Estimated by a model fitted to DFT

Crystal	Theory	Remark	Work of separation [J/m^2]
tetragonal HfO2(101)/Li2Se(111) interface	ML-predicted r2SCAN+rVV10	-	0.73
AlB2-type YSi2(11-20)/ScAs(100) interface	ML-predicted r2SCAN+rVV10	-	0.9
ScPdSb(100)/CsBr(110) interface	ML-predicted r2SCAN+rVV10	-	0.56
HfTe3(001)/hexagonal La(0001) interface	ML-predicted r2SCAN+rVV10	-	2.09
LuPd(100)/Sr(10-11) interface	ML-predicted r2SCAN+rVV10	-	1.94
Sc2O2S(0001)/PbSb2O6(11-20) interface	ML-predicted r2SCAN+rVV10	-	1.44
TaC(100)/CoSn2(101) interface	ML-predicted r2SCAN+rVV10	-	1.38
P63/mmc SrCuAs(10-12) on Fm-3m Xe(100)	ML-predicted r2SCAN+rVV10	-	0.19
Ti2InN(0001)/ZnGeN2(100) interface	ML-predicted r2SCAN+rVV10	this method failed a lab check: work of separation	4.12
MgV2O6(10-1)/TbN(100) interface	ML-predicted r2SCAN+rVV10	-	1.51
TaNi3(100)/MgSiN2(100) interface	ML-predicted r2SCAN+rVV10	this method failed a lab check: work of separation	2.94
V3B4(001)/hexagonal MoTe2(0001) interface	ML-predicted r2SCAN+rVV10	this method failed a lab check: work of separation	1.79
Pnma TiSi(110) on P4/nmm TmOI(001)	ML-predicted r2SCAN+rVV10	this method failed a lab check: work of separation	0.39
Nb3Al2C(110)/Lu2Sn2O7(110) interface	ML-predicted r2SCAN+rVV10	this method failed a lab check: work of separation	2.48
R-3m Pt3Te4(0001) on C2/c LaNbO4(110)	ML-predicted r2SCAN+rVV10	this method failed a lab check: work of separation	0.48
Ir2P(111)/YIr2(111) interface	ML-predicted r2SCAN+rVV10	-	3.63